1. 2L-LaSe<sub>3</sub>: ML-r²SCAN+rVV10 (remark: this method failed a lab check) work of adhesion 0.34 J m⁻²
2. bilayer TaRhTe4: ML-r²SCAN+rVV10 (remark: this method failed a lab check) work of adhesion 0.36 J m⁻²